Estimates from a network trained on simulations for real and hypothetical materials

ML-DFT (r2SCAN) predicts that tetragonal YSc3Ge2Pd2Rh2 (P4/mmm) has an elastic shear modulus of 45.8 GPa.